Values estimated by a neural network for possibly hypothetical materials (not first-principles results).

Crystal; Space group; Functional; Ionic contribution to the dielectric constant
Ra2CrNbO6; P-1; ML-r2SCAN+U and HSE06; 22.8
Li8Ti3Nb3Cr10O32; Pc, monoclinic; ML-r2SCAN+U and HSE06; 11.1
CaScCF; P4/nmm, tetragonal; ML-r2SCAN and HSE06; 18.4
Li2GeO3; P-1; ML-r²SCAN; 3.99